This document contains no calculations or measurements, only machine-learned estimates of what each named method would give. Some random noise has been added.

Checked the ML-estimated HSE pair binding energy for neutral pair from neutral constituents (energy cost of separating the pair) for the H–C complex (H$_{O}$–C$_{Ge}$) in α-quartz germanium(IV) oxide and got about 1.59 eV.
We consider the complex formed by a vacancy on the gallium sublattice and tungsten substituting for gallium ($\mathrm{V_{Ga}}$–$\mathrm{W_{Ga}}$) in CuAu-I ordered InGaAs$_2$ (alloy with ordered site occupancy), for which the ML-estimated HSE E$_{bind}$ (neutral defects, energy cost of separating the pair) is about 0.5 eV.
For a system consisting of the vacancy–Pd complex (VTi–PdTi) in rutile (TiO2), the ML-estimated HSE binding energy of the complex (> 0 is attractive) for neutral defects is about 0.40 eV.
Estimated binding energy of the complex (> 0 is attractive) for neutral defects for aluminum in an interstitial position complexed with germanium incorporated on the hafnium sublattice (Al(i)–Ge(Hf)) in ordered Hf0.5Zr0.5O2 (Pc, ordered alloy phase) (ML-estimated HSE): 2.5 eV.
